Approximate values: calculated results with some random noise added.

The short answer is that the approximate HSE06 hybrid DFT 3D migration energy barrier E$_m$ for migration of the F interstitial in wurtzite beryllium oxide (No. 186, charge state +1) (remark: At the highest saddle the closed shell isn't the lowest electronic state) is 2.97 eV.
The approximate HSE06 hybrid DFT data give the 3D migration energy barrier E$_m$ for migration of the Ti interstitial in zinc blende aluminum arsenide (No. 216, charge state +1, unpaired electrons: 3) as 2.17 eV.
The approximate HSE06 hybrid DFT number for the barrier to migration in the [0 1 0] direction of migration of the N interstitial in ordered crystalline IGZO (No. 10, charge state +3) is about 1.0 eV.
Estimated 3D migration energy barrier E$_m$ for migration of the Cu interstitial in rhombohedral LAO (No. 167, charge state +1) (approximate r2SCAN meta-GGA): about 0.96 eV.
In approximate r2SCAN meta-GGA, the 3D migration energy barrier E$_m$ associated with C-vacancy-assisted migration of C-site Ga in diamond-cubic carbon (No. 227, charge state -2, unpaired electrons: 1) (remark: r2SCAN's barrier changed by -0.39 eV from the smaller supercell to the larger, so it may not be converged in the cell's size) is about 8.1 eV.
